crystal & functional & remark & result \\
\hline
amorphous Sc44Si43Mn13 oxynitride with 23% N & ML-r²SCAN & a learned potential made the glass & formation energy -2.72 eV/atom \\
MgAl₂O₄(001) covered by Ca(111) & ML-r2SCAN+rVV10 with HSE06 band edges & - & electron barrier 1.69 eV \\